Approximate values from a learned model for known or invented materials (not calculations):

ML-r2SCAN with HSE06 band edges predicts that an YPd3/AlGaN2(000-1) stack (remark: this method failed a lab check) has an n-type SBH of 2.14 eV.

ML-r2SCAN with HSE06 band edges gives a Lu5Si3/4H-SiC(000-1) stack (remark: this method failed a lab check) an n-type SBH of 1.32 eV.

ML-r2SCAN with HSE06 band edges predicts that a PdAs2/ZnS(001) stack (remark: this method failed a lab check) has an n-type SBH of 1.84 eV.

ML-r2SCAN with HSE06 band edges predicts that a ScGa2/AlN(000-1) stack (remark: this method failed a lab check) has an n-type SBH of 2.04 eV.